Surrogate-model predictions

Q: What does ML-r2SCAN+rVV10 give for P63/mmc Mg(0001) on Pm-3n V3Sn(111)?
A: The W_sep is 2.26 J m⁻².

Q: What does ML-r2SCAN+rVV10 give for NbGe2(10-10) on top of ThTe(110)?
A: The W_sep is 2.25 J m⁻².

Q: What does ML-r2SCAN+rVV10 give for NdGa2(0001) on top of ZnTiO3(0001) (remark: this method failed a lab check: work of separation)?
A: The W_sep is 2.15 J m⁻².

Task: estimate the ML-r2SCAN+rVV10 result for NiSb(10-11) on top of Cu6Sn5(001).
Answer: W_sep 2.16 J m⁻²

Task: estimate the ML-r2SCAN+rVV10 result for ZnGeN2(010) on top of ScAl3N4(010) [wurtzite (11-20)].
Answer: W_sep 4.29 J m⁻²

Task: estimate the ML-r2SCAN+rVV10 result for Fm-3m ThP(100) on P42/mnm TaO2(110).
Answer: W_sep 1.5 J m⁻²

Task: estimate the ML-r2SCAN+rVV10 result for I-42m Cu2HgSiTe4(001) on I4/mcm Ba3TiS5(001).
Answer: W_sep 0.75 J m⁻²

Q: What does ML-r2SCAN+rVV10 give for Hf(0001) on Zr-ended Zr2SnC(0001) (211 MAX structure) (remark: this method has passed no lab check, and failed one on pairs that react)?
A: The W_sep is 3.64 J m⁻².

Task: estimate the ML-r2SCAN+rVV10 result for Ti2AlC(0001) on top of PtSn2(111).
Answer: W_sep 2.91 J m⁻²

Q: What does ML-r2SCAN+rVV10 give for Pm-3m BaNbO3(100) on Pm-3m Pd3Sn(111)?
A: The W_sep is 1.6 J m⁻².

Q: What does ML-r2SCAN+rVV10 give for ScPt3(100) on top of ZnSiN2(010) (remark: this method failed a lab check: work of separation)?
A: The W_sep is 2.47 J m⁻².

Q: What does ML-r2SCAN+rVV10 give for P-3m1 Ge2Sb2Te5(0001) on I-42m Zr3GeO8(001)?
A: The W_sep is 0.33 J m⁻².

Task: estimate the ML-r2SCAN+rVV10 result for Zr3Ge(100) on top of ScGe(111).
Answer: W_sep 2.51 J m⁻²

Q: What does ML-r2SCAN+rVV10 give for Zr3Al3C5(0001) on top of YP(100)?
A: The W_sep is 1.58 J m⁻².

Task: estimate the ML-r2SCAN+rVV10 result for I41md TaP(101) on Fd-3m NdMg2(110).
Answer: W_sep 2.85 J m⁻²

Q: What does ML-r2SCAN+rVV10 give for CrSb(10-10) on top of Er2O2Se(0001) (remark: this method failed a lab check: work of separation)?
A: The W_sep is 0.86 J m⁻².

Q: What does ML-r2SCAN+rVV10 give for CdTe(100) on top of AlTaO4(010)?
A: The W_sep is 0.59 J m⁻².

Q: What does ML-r2SCAN+rVV10 give for MoB2(10-11) on top of HgIn(01-12)?
A: The W_sep is 2.3 J m⁻².

Task: estimate the ML-r2SCAN+rVV10 result for cubic TaN(100) on top of TaSe3(10-2).
Answer: W_sep 1.42 J m⁻²

Q: What does ML-r2SCAN+rVV10 give for Ru(10-11) on top of NiS(11-20)?
A: The W_sep is 3.13 J m⁻².

Task: estimate the ML-r2SCAN+rVV10 result for Pm-3m PdCu3(100) on R-3c LaCuO3(11-20).
Answer: W_sep 2.58 J m⁻²

Q: What does ML-r2SCAN+rVV10 give for Pm-3m ScPd3(111) on Fm-3m Co2FeAl(100)?
A: The W_sep is 3.45 J m⁻².

Q: What does ML-r2SCAN+rVV10 give for PtTe(0001) on top of NiAs(10-10)?
A: The W_sep is 0.7 J m⁻².

Q: What does ML-r2SCAN+rVV10 give for I4/mmm Gd2BiO2(101) on C2/m Hf2Te(001)?
A: The W_sep is 1.19 J m⁻².

Q: What does ML-r2SCAN+rVV10 give for P4/mmm Sr2Nb5O9(001) on Fm-3m KI(110) (remark: this method failed a lab check: work of separation)?
A: The W_sep is 0.5 J m⁻².

Task: estimate the ML-r2SCAN+rVV10 result for TaAs2(10-1) on top of MnO2(101) (remark: this method failed a lab check: work of separation).
Answer: W_sep 1.69 J m⁻²

Q: What does ML-r2SCAN+rVV10 give for Mo(110) on top of ZrTe5(021)?
A: The W_sep is 2.15 J m⁻².

Task: estimate the ML-r2SCAN+rVV10 result for Ni3B(010) on top of CsN3(101) (remark: this method failed a lab check: work of separation).
Answer: W_sep 0.83 J m⁻²

Task: estimate the ML-r2SCAN+rVV10 result for ZrB2(10-11) on top of BaSiN2(010) (remark: this method failed a lab check: work of separation).
Answer: W_sep 0.85 J m⁻²

Q: What does ML-r2SCAN+rVV10 give for Rb2P3(001) on top of HgCdTe2(001) [zincblende (100)]?
A: The W_sep is 0.37 J m⁻².

Q: What does ML-r2SCAN+rVV10 give for NiSb2(010) on top of Ni3N(11-21)?
A: The W_sep is 2.06 J m⁻².

Q: What does ML-r2SCAN+rVV10 give for In(001) on top of SrRuO3(010)?
A: The W_sep is 1.68 J m⁻².